Surrogate-model predictions

| formula | space group | system | method | remark | result |
|---|---|---|---|---|---|
| alpha-quartz silicon dioxide | P3221 | S_O–Re_Si center | estimated HSE06 hybrid DFT | shallow levels aren't counted | transition level above valence band (+3/+2) 0.62 eV |
| c-boron monoarsenide | - | Sc_B–N_As center | ML-HSE06 hybrid DFT | shallow levels aren't counted | transition level above valence band (0/-1) 1.57 eV |
| AlN (aluminium nitride) | - | Vac_Al–Li_Al center | ML-HSE06 hybrid DFT | shallow levels aren't counted | transition level above valence band (-2/-3) 2.9 eV |
| zircon-type ZrSiO4 | - | Mo_Si–C_O center | ML-estimated HSE06 hybrid DFT | shallow levels aren't counted | transition level above valence band (-1/-2) 5.06 eV |
| monoclinic hafnium dioxide | - | P_Hf–Al_Hf center | ML-HSE06 hybrid DFT | shallow levels aren't counted | transition level above valence band (+1/0) 0.77 eV |
| corundum (aluminium oxide) | - | Fe_i–Cl_i center | estimated HSE06 hybrid DFT | shallow levels aren't counted | transition level above valence band (+2/+1) 2.96 eV |
| bixbyite In2O3 | Ia-3 | Cd on In's site next to N on O's site | ML-predicted HSE06 hybrid DFT | shallow levels aren't counted | transition level above valence band (+3/+2) 1.29 eV |
| InGaZnO4 (indium gallium zinc oxide) | P2/m | Mn_In–Mg_In center, an ordered alloy | ML-estimated HSE06 hybrid DFT | shallow levels aren't counted | transition level above valence band (0/-1) 1.31 eV |
| GaN (gallium(III) nitride) | - | Vac_Ga–Y_Ga center | estimated HSE06 hybrid DFT | shallow levels aren't counted | transition level above valence band (+1/0) 0.62 eV |
| cuprite (dicopper oxide) | - | Ta_Cu–Cu_O center | estimated HSE06 hybrid DFT | shallow levels aren't counted | transition level above valence band (+3/+2) 0.09 eV |
| zinc-blende InP | F-43m | P on In's site next to interstitial Fe | surrogate HSE06 hybrid DFT | shallow levels aren't counted | transition level above valence band (+3/+2) 0.1 eV |
| rutile SnO2 | P42/mnm | Ca on Sn's site next to Sc on Sn's site | ML-estimated HSE06 hybrid DFT | shallow levels aren't counted | transition level above valence band (-2/-3) 2.18 eV |